Machine-learning estimates, not calculations

When Cd on Hf's site next to interstitial O in HfO2 (Pca21) is calculated with ML-estimated hybrid DFT (HSE06), the pair binding energy for neutral pair from neutral constituents (positive means attraction) is 1.25 eV.